# A fitted model's guesses for possibly hypothetical materials (not calculations)

Immm Nb₃B₄ (001) grown on Pbcn Rh₂O₃ (100) was studied in ML-r2SCAN+rVV10 (remark: this method failed a lab check), where its interface separation energy equals 4.69 J m-2.
Within ML-r2SCAN+rVV10, triclinic CuGe₆H₈O₄·2H₂O (space group No. 2) (remark: without LO-TO splitting) is found to have a highest-frequency Γ mode without LO–TO splitting of 3218 cm-1.
Within ML-r2SCAN+rVV10 with HSE06 band edges, I4̄2m Cu₂ZnGeS₄ (001) on Pna2₁ ZnCl₂ (010) is found to have a VBO (Cu₂ZnGeS₄ − ZnCl₂) of 3.03 eV.
Within ML-r2SCAN+rVV10 with HSE06 band edges, R3̄m Bi₂Se₃ (0001) on Fm3̄m MgO (100) is found to have a VBO (Bi₂Se₃ − MgO) of 0.65 eV.
Within ML-HSE06, the alpha-Cr₂O₃(0001) surface (from the bulk band edges) is found to have an ionization potential of 5.95 eV.
K vacancy in KNbB2O6 (space group Pmn21) was studied in ML-r2SCAN with HSE06 band edges (remark: further charges may be stable), where its transition level ε(−/0) measured from the VBM equals 1.31 eV.
orthorhombic Ba₄YS₂ (space group No. 63) was studied in ML-HSE06, where its estimated band gap equals 0.00 eV.
monoclinic Sr₃Ca₂SiGeSe₈ (space group No. 11) was studied in ML-r2SCAN+rVV10, where its estimated band gap equals 2.09 eV.
Within ML-r2SCAN, a dilute solid solution of zinc in hexagonal V (space group No. 194) is found to have an enthalpy of dissolution of the solute from its elemental form of -0.06 eV.
MnPtS2O8 (space group Cmcm) was studied in ML-r2SCAN+U, where its estimated band gap equals 1.98 eV.
the trigonal Tc₂P₃N(101̄0) surface (space group No. 164) was studied in ML-r2SCAN, where its surface energy per unit area equals 1.42 J m-2.
hexagonal Tm₅Cu₂Sn₄ (space group No. 187) was studied in ML-r2SCAN, where its compression modulus equals 76 GPa.
orthorhombic La₄AlP₅ (space group No. 31) was studied in ML-r2SCAN, where its E_f equals -1.53 eV atom⁻¹.
the rhombohedral K₇BaY₂B₁₅O₃₀(123̄2) surface (space group No. 155) was studied in ML-r2SCAN, where its surface energy per unit area equals 0.72 J m-2.
Within ML-r2SCAN, a neutral missing sulfur atom in tetragonal BiIn₂S₄ (space group No. 126) (S-rich limit) is found to have a formation energy E_f of 2.15 eV.
the tetragonal SnFe(110) surface (space group No. 107) was studied in ML-RPBE, where its DFT (RPBE) adsorption energy for O* equals 0.07 eV.
amorphous Ag45In34Zn21 oxide was studied in ML-r2SCAN+rVV10 (remark: a learned potential made the glass), where its elastic modulus equals 78 GPa.
the rhombohedral Ir₇Be₄Si₃(0001) surface (space group No. 166) was studied in ML-r2SCAN, where its surface energy per unit area equals 2.17 J m-2.
Within ML-r2SCAN+rVV10, Hf6IrMo11O48 (space group Cm) is found to have an effective mass (holes) of 16.8 mₑ.
Within ML-r2SCAN+rVV10 with HSE06 band edges, the interface between Mg (0001) and bixbyite-structured In₂O₃ (110) is found to have a Φ_Bn of -0.57 eV.
Within ML-r2SCAN with HSE06's shift, a-Al₂₀Se₈₀ (remark: a learned potential made the glass; this method failed a lab check) is found to have an estimated Tauc gap of 1.49 eV.
amorphous 34Al₂O₃–61.1GeO₂–4.9Ta₂O₅ (mol%) was studied in ML-r2SCAN (remark: a learned potential made the glass), where its estimated bandgap energy with band tails included equals 3.77 eV.
Within ML-r2SCAN with HSE06 band edges, tellurium at the phosphorus position in orthorhombic RbPAl₂O₆ (space group No. 31) (remark: further charges may be stable) is found to have a transition level ε(0/+) measured from the VBM of 3.62 eV.
tetragonal Na₅TbMo₄O₁₆ (space group No. 88) was studied in ML-r2SCAN (remark: 4f levels left out), where its estimated band gap equals 4.35 eV.